Surrogate-model predictions (not first-principles results)

[ML-r²SCAN] Ba2SrSi6Ge3O18 (C2/m, No. 12), T/K = 300: frequency below which phonons contribute 90% of κ_L = 206 cm-1